These calculated values have been blurred a little, so none is exact

| Compound | System | Method | Result |
|---|---|---|---|
| baddeleyite-type hafnium oxide | H_i-N_O complex | approximate HSE06 hybrid DFT | (0/2+) level relative to the valence band maximum 1.43 eV |
| monoclinic zirconia | Ti_Zr-Mg_Zr complex | approximate HSE06 hybrid DFT | (2−/0) level's depth below the conduction band minimum 4.21 eV |